These calculated values have been blurred a little, so none is exact

formula  symmetry  system  method  remark  result
diamond cubic Si  -  nearest-neighbor pair of interstitial silicon and platinum on the silicon site  approximate HSE06  Pt_Si–Si_i(+1) has rearranged away from the named sites  stabilization energy of the pair in Pt_Si(0) + Si_i(+1) → Pt_Si–Si_i(+1) 3.3 eV
β-Ga2O3  -  single O interstitial immediately neighbouring Zr occupying one Ga site  approximate HSE06  -  binding energy of the complex formed via Zr_Ga(+1) + O_i(-2) → Zr_Ga–O_i(-1) 1.88 eV
4H-SiC  -  Al_Si-V_Si pair  approximate HSE06  Al_Si–v_Si(-4) may not be converged; Al_Si–v_Si can rearrange into a lower defect; v_Si can rearrange into a lower defect  energy lowering upon pairing, Al_Si(-1) + v_Si(-3) → Al_Si–v_Si(-4) -0.7 eV
α-Al2O3  R-3c  1NN complex of Y on the Al sublattice with Ga on the Al sublattice  approximate HSE06  -  equilibrium binding energy at the valence band's top 0.05 eV
wurtzite GaN  P63mc  complex of the V_N defect and As at a site normally held by N at nearest-neighbour separation  approximate HSE06  -  binding energy associated with As_N(0) + v_N(+1) → As_N–v_N(+1) 0.42 eV
diamond-cubic Ge  Fd-3m  As at a Ge site paired with a C_Ge substitution  approximate HSE06  -  equilibrium binding energy at the valence band's top -0.34 eV
monoclinic HfO2  P21/c  one Li atom in an interstitial position next to substitutional Zr on the Hf site  approximate HSE06  some electrons of Zr_Hf–Li_i(-1) may be the host's own; some electrons of Li_i(-1) may be the host's own  binding energy of the complex formed via Zr_Hf(0) + Li_i(-1) → Zr_Hf–Li_i(-1) 0.25 eV
Hf0.5Zr0.5O2 in hafnia's polar orthorhombic form, with Hf and Zr in alternate (001) planes  -  nearest-neighbour configuration of a vacancy left by a missing Zr atom and a single H interstitial  approximate HSE06  v_Zr can rearrange into a lower defect  energy gain upon v_Zr(-2) + H_i(+1) → v_Zr–H_i(-1) 1.87 eV
bixbyite In2O3  -  Mg occupying one In site adjacent to Al on the In sublattice  approximate HSE06  -  binding energy of the 0 complex 0.07 eV
baddeleyite (ZrO2)  -  Cl occupying one O site immediately neighbouring Ge on the Zr sublattice  approximate HSE06  Cl_O–Ge_Zr(+5) may not be converged; the host may rearrange around Cl_O–Ge_Zr(+5); the host may rearrange around Cl_O(+3)  binding energy of the +5 complex 1.15 eV